Properties predicted by machine learning for known or invented materials (not simulated directly):

Task: estimate the ML-r2SCAN with HSE06 band edges result for a Sc<sub>5</sub>Si<sub>3</sub> contact to Si(100), with H segregated at the interface (remark: this method failed a lab check).
Answer: electron Schottky barrier 0.1 eV

Q: What does ML-r2SCAN+rVV10 with HSE06 band edges give for the ScN(001) (rock salt type)/Al<sub>3</sub>Sc(111) interface?
A: The electron Schottky barrier is -0.4 eV.

Task: estimate the ML-RPBE result for a (10-14) slab of rhombohedral Ta<sub>4</sub>C<sub>3</sub> (space group R-3m, No. 166).
Answer: RPBE-calculated oxygen adsorption energy ΔE_O* -2.3 eV

Task: estimate the ML-r2SCAN+rVV10 result for a (10-10) slab of hexagonal Ca<sub>3</sub>Sr<sub>3</sub>Sb<sub>2</sub>N<sub>2</sub> (space group P6<sub>3</sub>/mmc, No. 194).
Answer: ionization potential 3.3 eV

Q: What does ML-r2SCAN+rVV10 give for FrAgThTe3 (space group I-42d)?
A: The effective hole mass is 0.9 m_0.

Q: What does ML-r2SCAN and r2SCAN+rVV10 give for triclinic AgLaSrGe<sub>3</sub>Se<sub>5</sub>S<sub>10</sub> (space group P1, No. 1)?
A: The static k value is 12.

Q: What does ML-r2SCAN meta-GGA give for orthorhombic SnInHo (space group Cmcm, No. 63) (remark: 4f levels left out)?
A: The predicted energy band gap is 0.0 eV.

Task: estimate the ML model of a learned potential result for amorphous Al53Ta41Si6 oxide.
Answer: density (d) 5.0 g cm⁻³

Q: What does ML-r2SCAN with HSE06's shift give for melt-quenched amorphous boron hafnium silicon oxide (Si/(B+Hf+Si) = 0.25, Hf/(B+Hf+Si) = 0.24) (remark: a learned potential made the glass; this method failed a lab check)?
A: The predicted optical band gap (Tauc) is 6.4 eV.

Q: What does ML-HSE06 hybrid DFT give for a Cs<sub>i</sub> center in monoclinic Cs<sub>2</sub>Te<sub>2</sub>S (space group P2<sub>1</sub>, No. 4) (remark: further charges may be stable)?
A: The (0/+) CTL above the VBM is 1.4 eV.

Q: What does ML-r2SCAN meta-GGA give for tetragonal AgRuSrP (space group P4/nmm, No. 129)?
A: The heat of formation is -0.7 eV per atom.

Q: What does ML-r2SCAN+rVV10 with HSE06 band edges give for ZrS<sub>2</sub> monolayer on a Cu(100) electrode (remark: this method failed a lab check)?
A: The electron Schottky barrier is 0.4 eV.

Q: What does ML-r2SCAN meta-GGA give for rhombohedral WCe<sub>6</sub>O<sub>12</sub> (space group R-3, No. 148)?
A: The predicted energy band gap is 0.0 eV.

Task: estimate the ML-r2SCAN with HSE06 band edges result for a PtAl<sub>2</sub> contact to ZnTe(001) (remark: this method failed a lab check).
Answer: electron Schottky barrier 1.2 eV

Task: estimate the ML-r2SCAN+rVV10 result for R-3m YOF(0001) on Ia-3 Y2O3(110) (remark: this method failed a lab check).
Answer: work of separation 1.2 J/m^2

Q: What does ML-r2SCAN meta-GGA give for GaFe4Ag2B2Pt4 (space group R3)?
A: The shear modulus G is 45 GPa.